# Estimates from a network trained on simulations for possibly hypothetical materials (not first-principles results)

Calculations on the neutral oxygen vacancy (V_{O}) in monoclinic MoMgO4 [P2/c, monoclinic] (O-rich limit) with ML-r2SCAN+U yield a defect formation enthalpy ΔH_f of 4.31 eV.

With ML-r²SCAN, we obtain for the neutral copper vacancy (V_{Cu}) in monoclinic HgCu2GeSe3S [Cm, monoclinic] (Cu-rich limit) a defect formation enthalpy ΔH_f of 0.32 eV.